These calculated values have been blurred a little, so none is exact

When the Si–Sb complex (Si_i–Sb_Si) in elemental silicon (Si) is calculated with approximate HSE06 (remark: the host may rearrange around Sb_Si–Si_i(-1)), the transition level above valence band (0/-1) is 0.93 eV.
When the Al–Al complex (Al_Ga–Al_Ga) in monoclinic indium gallium zinc oxide (InGaZnO4) [P2/m, #10] (ordered alloy structure) is calculated with approximate HSE06, the binding energy (positive if they attract) (between neutral defects) is 0.42 eV.
We ran approximate HSE06 on the vacancy–F complex (Va_Mg–F_O) in magnesium monoxide (MgO) and found that its binding energy (positive if they attract) (F_O(+1) + v_Mg(-1) → F_O–v_Mg(0)) is 1.5 eV.
We ran approximate HSE06 on the vacancy–B complex (Va_Ge–B_Si) in zincblende Si0.5Ge0.5 [F-43m, #216] (ordered alloy structure) (remark: B_Si–v_Ge(-1) can rearrange into a lower defect; B_Si(-1) can rearrange into a lower defect; v_Ge(0) can rearrange into a lower defect) and found that its binding energy (positive if they attract) (B_Si(-1) + v_Ge(0) → B_Si–v_Ge(-1)) is 0.24 eV.
We ran approximate HSE06 on the F–Ca complex (F_O–Ca_La) in rhombohedral lanthanum aluminum oxide [R-3c, #167] and found that its binding energy (positive if they attract) (Fermi level at the valence band's top) is -0.17 eV.
When F on O's site next to Hf on Y's site in cubic Y2O3 [Ia-3] is calculated with approximate HSE06, the binding energy (positive if they attract) (Fermi level at the host's own trapped hole's level) is -0.75 eV.
When the vacancy–Sr complex (Va_O–Sr_Hf) in o-hafnium dioxide [Pca21, #29] is calculated with approximate HSE06 (remark: the host may rearrange around Sr_Hf–v_O(+2)), the transition level above valence band (+2/0) is 0.53 eV.
When the C–B complex (C_i–B_C) in diamond (carbon) is calculated with approximate HSE06, the binding energy (positive if they attract) (B_C(-1) + C_i(-1) → B_C–C_i(-2)) is -0.53 eV.
When the Hf–Hf complex (Hf_Al–Hf_Al) in θ-aluminium oxide is calculated with approximate HSE06 (remark: the host may rearrange around Hf_Al–Hf_Al(-1); the host may rearrange around Hf_Al–Hf_Al(-2)), the transition level above valence band (-1/-2) is 5.6 eV.
We ran approximate HSE06 on the Mg–Mg complex (Mg_Zr–Mg_Zr) in monoclinic zirconium oxide and found that its binding energy (positive if they attract) (Mg_Zr(-2) + Mg_Zr(0) → Mg_Zr–Mg_Zr(-2)) is 1.02 eV.
We ran approximate HSE06 on the Li–Li complex (Li_i–Li_Ga) in gallium mononitride (GaN) and found that its binding energy (positive if they attract) (Li_Ga(-1) + Li_i(+1) → Li_Ga–Li_i(0)) is 1.06 eV.
When diffusion of interstitial Zn in monoclinic ordered Hf0.5Zr0.5O2 [Pc, #7] (ordered ferroelectric, q = 0) is calculated with approximate r2SCAN, the migration barrier (along [1 0 0]) is 1.94 eV.
We ran approximate HSE06 on the Sn–S complex (Sn_Ga–S_As) in gallium monoarsenide (GaAs) and found that its binding energy (positive if they attract) (S_As(+1) + Sn_Ga(+1) + 2 e⁻ → S_As–Sn_Ga(0)) is 0.54 eV.
When F on O's site next to Nb on Ti's site in rutile TiO2 [P42/mnm] is calculated with approximate HSE06 (remark: sensitive to the host's soft mode), the binding energy (positive if they attract) (F_O(0) + Nb_Ti(0) → F_O–Nb_Ti(0)) is 0.14 eV.
When a N-on-O substitution in zinc monoxide (ZnO) is calculated with approximate HSE06, the transition level above valence band (0/-1) is 1.17 eV.
When Ge on La's site next to Hf on La's site in hexagonal La2O3 [P-3m1] is calculated with approximate HSE06, the binding energy (positive if they attract) (Ge_La(+1) + Hf_La(+1) → Ge_La–Hf_La(+2)) is 0.54 eV.
When the Si–Mg complex (Si_B–Mg_B) in hexagonal boron nitride is calculated with approximate HSE06 (remark: the host may rearrange around Mg_B–Si_B(-2)), the binding energy (positive if they attract) (Fermi level at the conduction band's bottom) is 0.81 eV.
When Zn migration by the interstitial mechanism in MoS2 [P63/mmc] (bulk 2H, charge +2) is calculated with approximate HSE06, the migration barrier (within the (0 0 1) plane) is 0.11 eV.
We ran approximate r2SCAN on diffusion of interstitial P in hexagonal beryllium monoxide (BeO) [P63mc, #186] (wurtzite, q = -1) and found that its migration barrier (in all three dimensions) is 0.99 eV.
We ran approximate HSE06 on the Ga–As complex (Ga_Si–As_Si) in quartz (silicon(IV) oxide) [P3221, #154] and found that its binding energy (positive if they attract) (As_Si(+1) + Ga_Si(-1) → As_Si–Ga_Si(0)) is 1.05 eV.
When the O–Mo complex (O_i–Mo_In) in bixbyite indium sesquioxide is calculated with approximate HSE06, the binding energy (positive if they attract) (Fermi level at mid-gap) is 1.26 eV.
We ran approximate HSE06 on the vacancy–Be complex (Va_In–Be_In) in indium monophosphide (InP) (remark: Be_In–v_In(0) can rearrange into a lower defect; the host may rearrange around Be_In–v_In(0); Be_In–v_In can rearrange into a lower defect; v_In(0) can rearrange into a lower defect; the host may rearrange around v_In(0); v_In can rearrange into a lower defect) and found that its binding energy (positive if they attract) (Be_In(-1) + v_In(0) + h⁺ → Be_In–v_In(0)) is 2.06 eV.
When interstitial F next to interstitial F in diamond-cubic Ge [Fd-3m] is calculated with approximate HSE06, the binding energy (positive if they attract) (F_i(-1) + F_i(+1) → F_i–F_i(0)) is 1.26 eV.
We ran approximate r2SCAN on N-vacancy-assisted migration of N-site S in aluminium nitride (AlN) (q = +2) (remark: The guest and the vacancy have formal charges of one sign, so they may repel, and be kept together only by the definition) and found that its migration barrier (within the (0 0 1) plane) is 4.19 eV.